Q: What does ML-r2SCAN+rVV10 give for a film of orthorhombic Ca3SiO(001) on rhombohedral BaSiF6(10-10) (remark: this method failed a lab check)?
A: The W_sep is 0.59 J m⁻².

Q: What does ML-r2SCAN+rVV10 give for P-3m1 TiTe2(0001) on P63mc ZnO(11-20) (remark: this method failed a lab check)?
A: The W_sep is 0.44 J m⁻².

Task: estimate the ML-r2SCAN+rVV10 result for a film of MgCu2-type YPt2(110) on orthorhombic Ag2SiO3(001) (remark: this method failed a lab check).
Answer: W_sep 3.00 J m⁻²

Task: estimate the ML-r2SCAN+rVV10 result for I-42d ZnCN2(100) on C2/m Sb2AsS2(20-1) (remark: this method failed a lab check).
Answer: W_sep 0.42 J m⁻²

Task: estimate the ML-r2SCAN+rVV10 result for a film of cubic MgSe2(100) on tetragonal ZnSnAs2(100) (remark: this method failed a lab check).
Answer: W_sep 0.65 J m⁻²

Q: What does ML-r2SCAN+rVV10 give for Fm-3m RbBr(110) on Fm-3m Au(100) (remark: this method failed a lab check)?
A: The W_sep is 0.55 J m⁻².

Q: What does ML-r2SCAN+rVV10 give for a film of cubic TiPtGe(100) on cubic Ba2MgWO6(100) (remark: this method failed a lab check)?
A: The W_sep is 1.83 J m⁻².

Task: estimate the ML-r2SCAN+rVV10 result for a film of TaN(10-10) (P-6m2) on cubic ZrO2(110) (remark: this method failed a lab check).
Answer: W_sep 1.45 J m⁻²

Task: estimate the ML-r2SCAN+rVV10 result for F-43m GaAs(110) on Cmc21 Zn2PN3(100) (remark: this method failed a lab check).
Answer: W_sep 0.72 J m⁻²

Q: What does ML-r2SCAN+rVV10 give for a film of rhombohedral LaAlO3(10-14) on tetragonal MnO2(100) (remark: this method failed a lab check)?
A: The W_sep is 2.35 J m⁻².

Task: estimate the ML-r2SCAN+rVV10 result for a film of orthorhombic LaInO3(001) on cubic Mg3P2(110) (remark: this method failed a lab check).
Answer: W_sep 1.78 J m⁻²

Task: estimate the ML-r2SCAN+rVV10 result for a film of TiO2(110) (P42/mnm) on LiMgF3(110) (Pm-3m) (remark: this method failed a lab check).
Answer: W_sep 1.00 J m⁻²

Q: What does ML-r2SCAN+rVV10 give for a film of monoclinic YNbO4(010) on rhombohedral Bi2Te2Se(0001) (remark: this method failed a lab check)?
A: The W_sep is 0.31 J m⁻².

Q: What does ML-r2SCAN+rVV10 give for Fd-3m LiGa(111) on I-42d AgGaSe2(110) (remark: this method failed a lab check)?
A: The W_sep is 1.00 J m⁻².

Q: What does ML-r2SCAN+rVV10 give for a film of orthorhombic ZrTe5(010) on orthorhombic Ca2Ge(001) (remark: this method failed a lab check)?
A: The W_sep is 1.00 J m⁻².

Q: What does ML-r2SCAN+rVV10 give for a film of rhombohedral BaSiF6(11-20) on cubic GaSb(110) (remark: this method failed a lab check)?
A: The W_sep is 0.23 J m⁻².